Machine-learning estimates, not calculations

Crystal & Method & Remark & Work of separation [J/m^2] \\
\hline
Mo(110) on Nb-ended NbB2(0001) (aluminium diboride structure) & estimated r²SCAN+rVV10 & this method has passed no lab check, and failed one on pairs that react & 5.51 \\
cubic MgPd(111)/hexagonal Zr$_{3}$Al$_{3}$C$_{5}$(0001) & estimated r²SCAN+rVV10 & - & 2.85 \\
orthorhombic Cu$_{3}$Al(021)/tetragonal Sr$_{2}$Nb$_{5}$O$_{9}$(001) & estimated r²SCAN+rVV10 & - & 1.5 \\
cubic TbZn(100)/orthorhombic ScAlO$_{3}$(001) & estimated r²SCAN+rVV10 & this method failed a lab check: work of separation & 1.95 \\
tetragonal NbRu(101)/cubic NaI(110) & estimated r²SCAN+rVV10 & this method failed a lab check: work of separation & 0.96 \\
hexagonal TaB$_{2}$(0001)/hexagonal Os(10$\bar{1}$0) & estimated r²SCAN+rVV10 & - & 6.63 \\
tetragonal AlGaAs2(100) [zincblende (110)] on top of cubic Rb2PtCl6(110) & estimated r²SCAN+rVV10 & - & 0.44 \\
orthorhombic Ba$_{2}$ZnBi$_{2}$(010)/HfO$_{2}$(100) (Pca2$_{1}$) & estimated r²SCAN+rVV10 & - & 0.88 \\
Fm-3m ScS(100) on P-3m1 BaMg2P2(0001) & estimated r²SCAN+rVV10 & this method failed a lab check: work of separation & 0.83 \\
Pm-3m LaSn3(100) on I-4 ZnGa2Se4(100) & estimated r²SCAN+rVV10 & this method failed a lab check: work of separation & 0.89 \\
In(101) in contact with ScN(001) & estimated r²SCAN+rVV10 & this method failed its lab check & 0.86 \\
I41/amd MoB(001) on Pmmn Ag3Sn(001) & estimated r²SCAN+rVV10 & - & 2.09 \\
Al$_{3}$Sc(111) in contact with AlN(11$\bar{2}$0) & estimated r²SCAN+rVV10 & this method failed its lab check & 2.06 \\
hexagonal HfB$_{2}$(0001)/cubic Na$_{2}$Se(111) & estimated r²SCAN+rVV10 & this method failed a lab check: work of separation & 1.12 \\
Ccce AuSn4(010) on I4/mmm Ba2ZnN2(001) & estimated r²SCAN+rVV10 & this method failed a lab check: work of separation & 0.87 \\
P4/mbm V3B2(100) on I41/amd TaBO4(110) & estimated r²SCAN+rVV10 & this method failed a lab check: work of separation & 2.03 \\